Surrogate-model predictions for real and hypothetical materials:

compound & symmetry & theory & lowest plasma frequency [eV] \\
\hline
AcMgTa2Si3 & P4mm, no. 99 & ML-r²SCAN & 1.86 \\
Ti2GeAl & P4/mmm & ML-r²SCAN & 4.25 \\
Ta24NbW7 & Fmmm & ML-r²SCAN & 6.43 \\
MnAg2 & Cmcm, no. 63 & ML-r²SCAN & 4.88 \\
Y3Zn2Al9 & P312, no. 149 & ML-r²SCAN & 3.19 \\
LaYGe & C2/m, no. 12 & ML-r²SCAN & 1.48 \\
Sc3NbCo8 & P4/mmm, no. 123 & ML-r²SCAN & 2.21 \\
Pd3O2 & C2/c & ML-r²SCAN & 1.56 \\
Sr5Ca & P4/mmm, no. 123 & ML-r²SCAN & 2.89 \\
ScY2Mn2AgIn3 & Amm2, no. 38 & ML-r²SCAN & 1.82 \\
Y2ZnGa10 & Cm & ML-r²SCAN & 3.27 \\
Ti3TaRu & Pnnm, no. 58 & ML-r²SCAN & 2.65 \\
LaFe2Zn & Pnma, no. 62 & ML-r²SCAN & 1.72 \\
Ca3LaGe3 & C2/m, no. 12 & ML-r²SCAN & 0.92 \\
ErCoTe3 & I4/m & ML-r²SCAN & 1.34 \\
YPt5Si2 & Immm, no. 71 & ML-r²SCAN & 3.16 \\
CoGaAl2 & Cm, no. 8 & ML-r²SCAN & 2.44 \\
V2MoPd & P4/nmm, no. 129 & ML-r²SCAN & 2.69 \\
Co4Cu2Ni2Ir & Fmmm, no. 69 & ML-r²SCAN & 4.66 \\
CoIr6Pt & P4/mmm, no. 123 & ML-r²SCAN & 4.94 \\
Mn8Ir9Au5Al4 & P4/mmm, no. 123 & ML-r²SCAN & 1.91 \\
Hf5Zr2Bi3P & C2/m, no. 12 & ML-r²SCAN & 1.99 \\
Zr5Al4 & P6_3/mcm, no. 193 & ML-r²SCAN & 2.28 \\
Ca3Mg4Sn4 & Immm, no. 71 & ML-r²SCAN & 0.85 \\
SrTaZr14 & P4/mmm, no. 123 & ML-r²SCAN & 2.46 \\
TcNiIr6 & P4/mmm, no. 123 & ML-r²SCAN & 5.15 \\
Li2K2Ir3O10 & I4/mmm, no. 139 & ML-r²SCAN & 0.57 \\
Y6Sc8TlSe15 & P6_3/mmc, no. 194 & ML-r2SCAN+rVV10 & 1.38 \\
K8Ca3Ac3Rh4 & P-1 & ML-r2SCAN+rVV10 & 1.45 \\
SiIr3Al4 & Pmna, no. 53 & ML-r²SCAN & 3.21 \\
Ca2RhIr3Ta4 & P-4m2, no. 115 & ML-r²SCAN & 2.12 \\
Cu2Pd8Bi & C2/m, no. 12 & ML-r²SCAN & 3.27 \\